# Output of a DFT surrogate for known or invented materials (not simulated directly)

LiWSbO6 (Pbcn) by ML-r2SCAN → conduction-band effective mass 1.4 m0
Na3Br2Cl (Immm) by ML-r2SCAN+rVV10 → conduction-band effective mass 0.4 m0
Pb2HgO2FCl (Cm) by ML-r2SCAN → conduction-band effective mass 0.7 m0
CsSnVS4 (P2_1/c) by ML-r2SCAN → conduction-band effective mass 5 m0
Ta4Te9Br8 (P1) by ML-r2SCAN+rVV10 → conduction-band effective mass 2.4 m0
NaZn(BF4)F2 (P1) by ML-r2SCAN → conduction-band effective mass 0.7 m0
AsP3O9 (R-3) by ML-r2SCAN → conduction-band effective mass 3 m0
Sc4Cr5Re2O28 (P1) by ML-r2SCAN+rVV10 → conduction-band effective mass 6 m0
C20H14As4O4 (P-1) by ML-r2SCAN+rVV10 → conduction-band effective mass 4 m0
Cs2OsBrCl5 (I4mm) by ML-r2SCAN+rVV10 → conduction-band effective mass 12 m0
CeCl3Mg (C2/m) by ML-r2SCAN+rVV10 → conduction-band effective mass 25 m0
KPbVCl6 (P312) by ML-r2SCAN+U+rVV10 → conduction-band effective mass 9 m0
SbIO3 (P2_1/c) by ML-r2SCAN+rVV10 → conduction-band effective mass 0.9 m0
InH18C11Se3N4 (P-1) by ML-r2SCAN+rVV10 → conduction-band effective mass 4 m0
C5H4BrSbCuN (P2_1/c) by ML-r2SCAN+rVV10 → conduction-band effective mass 3 m0
ScGaS2O8 (P-3m1) by ML-r2SCAN+U → conduction-band effective mass 2.0 m0
Sr3Mg6Al4B2O18 (C2) by ML-r2SCAN → conduction-band effective mass 0.5 m0
cubic perovskite rubidium strontium fluoride by ML-r2SCAN → conduction-band effective mass 0.5 m0
C8H12CdCl2N6O6 (P-1) by ML-r2SCAN+rVV10 → conduction-band effective mass 11 m0
Rb5TlBr4 (I4/mmm) by ML-r2SCAN+rVV10 → conduction-band effective mass 0.5 m0
LuPSe3S (P-1) by ML-r2SCAN+rVV10 → conduction-band effective mass 0.8 m0
RbHgTeI (Pc) by ML-r2SCAN+rVV10 → conduction-band effective mass 0.4 m0
Hg3RuO6 (Cmc2_1) by ML-r2SCAN → conduction-band effective mass 1.8 m0
MgBeGa4S8 (P2/m) by ML-r2SCAN → conduction-band effective mass 0.3 m0